ML estimates for materials that may not exist (not first-principles results).

With ML-DFT-r2SCAN, we obtain for the (11-20) surface of Hf2Zr3Mo10N5 (space group P3c1) an E_ads(O) from r2SCAN of -2.77 eV.
With ML-r²SCAN+rVV10, we obtain for C24H18Cl4Mn2N12 (space group P-1) a hole effective mass m_h* of 15.9 m₀.
With ML-DFT-r2SCAN, we obtain for amorphous Na0.63Si0.37O0.306N0.499 (remark: a learned potential made the glass) a zero-frequency dielectric constant of 8.5.
With ML-DFT-r2SCAN, we obtain for Mg6Be6PbSn11P24 (space group C2) a predicted energy band gap of 1.08 eV.
Calculations on K24LiSi6NiGe6 (space group P1) with ML-r²SCAN+rVV10, from the Fermi surface yield a direction-averaged plasma frequency of 1.04 eV.
With ML-r²SCAN+rVV10, we obtain for amorphous Hf51W34Ge10Na5 oxide (remark: a learned potential made the glass) a density (d) of 6.95 g cm⁻³.
With ML-r²SCAN+rVV10, we obtain for Ti2NbTe6 (space group C2/m) a formation enthalpy of -0.71 eV/atom.
With ML-DFT-r2SCAN, we obtain for the (111) surface of Ni3Ge (space group Pm-3m) a surface energy of 1.80 J/m^2.
With ML-DFT-r2SCAN, we obtain for Ni5Ga2Sn (space group I4/mcm) a predicted energy band gap of 0.00 eV.
Calculations on the InAlAs (43.75% In)/InGaAs (68.75% In) heterojunction on a (001) InP substrate with ML-HSE06 + spin-orbit coupling (remark: this method failed a lab check) yield a conduction band offset (In0.6875Ga0.3125As relative to In0.4375Al0.5625As) of -0.71 eV.
Calculations on La3Ba5 (space group Cmmm) with ML-DFT-r2SCAN yield a ħω_p of 1.73 eV.
With ML-r²SCAN+rVV10 with HSE06 band edges, we obtain for a VNi3(112) contact to rhombohedral alumina(11-23), fit 2 (remark: this method failed a lab check) an n-type barrier height of 4.26 eV.